Estimates from a network trained on simulations.

[ML-r2SCAN] Pt3Zn4Al4ScBa2 (space group P-3m1, #164): imaginary part of the dielectric constant due to interband transitions at 1 eV = 29
[ML-r2SCAN] Zr3Nb (space group Pmmn): imaginary part of the dielectric constant due to interband transitions at 1 eV = 52
[ML-r2SCAN] Ga2CoTi2 (space group I41/amd, #141): imaginary part of the dielectric constant due to interband transitions at 1 eV = 31
[ML-r2SCAN] Sc4ZnSe5 (space group I4/m, #87): imaginary part of the dielectric constant due to interband transitions at 1 eV = 14
[ML-r2SCAN] Cs5Mn19 (space group P-31m): imaginary part of the dielectric constant due to interband transitions at 1 eV = 18
[ML-r2SCAN] NiMg11Y (space group C2/m, #12): imaginary part of the dielectric constant due to interband transitions at 1 eV = 41
[ML-r²SCAN+rVV10] Dy4SbAs3 (space group Pmmm, #47): imaginary part of the dielectric constant due to interband transitions at 1 eV = 8
[ML-r2SCAN] Sr4Pd3Au (space group P4/mmm): imaginary part of the dielectric constant due to interband transitions at 1 eV = 22
[ML-r2SCAN] AlZnTi4C2 (space group P-6m2, #187): imaginary part of the dielectric constant due to interband transitions at 1 eV = 30
[ML-r2SCAN] Ga6IrCa (space group P4/mmm, #123): imaginary part of the dielectric constant due to interband transitions at 1 eV = 36
[ML-r2SCAN] Mo2Ni9Cu9Cr4 (space group R-3m, #166): imaginary part of the dielectric constant due to interband transitions at 1 eV = 54
[ML-r2SCAN] Lu7Ni2Te2 (space group Imm2): imaginary part of the dielectric constant due to interband transitions at 1 eV = 26
[ML-r²SCAN+rVV10] BaGe5BiP3Au3 (space group P4/nmm, #129): imaginary part of the dielectric constant due to interband transitions at 1 eV = 20
[ML-r2SCAN] Dy2PtNi3 (space group P4/mmm, #123): imaginary part of the dielectric constant due to interband transitions at 1 eV = 37
[ML-r2SCAN] La3NiIr2Zn2Al (space group Amm2): imaginary part of the dielectric constant due to interband transitions at 1 eV = 41
[ML-r2SCAN] InAlAs (space group C2/c, #15): imaginary part of the dielectric constant due to interband transitions at 1 eV = 17
[ML-r2SCAN] La2Pd4PtSn3 (space group P-4m2): imaginary part of the dielectric constant due to interband transitions at 1 eV = 25
[ML-r2SCAN] Ni2NdP2 (space group I4/mmm, #139): imaginary part of the dielectric constant due to interband transitions at 1 eV = 28
[ML-r2SCAN] NbTa4Si3 (space group I4/mcm, #140): imaginary part of the dielectric constant due to interband transitions at 1 eV = 39
[ML-r²SCAN+rVV10] YTe4 (space group P4/mcc, #124): imaginary part of the dielectric constant due to interband transitions at 1 eV = 9
[ML-r2SCAN] Os4SnTi3 (space group I4/mmm, #139): imaginary part of the dielectric constant due to interband transitions at 1 eV = 9
[ML-r2SCAN] ZnCr2V (space group P4/mmm, #123): imaginary part of the dielectric constant due to interband transitions at 1 eV = 20
[ML-r2SCAN] Zr4AlC2P (space group P-6m2): imaginary part of the dielectric constant due to interband transitions at 1 eV = 19
[ML-r2SCAN] Ga2PtHf (space group Fm-3m, #225): imaginary part of the dielectric constant due to interband transitions at 1 eV = 22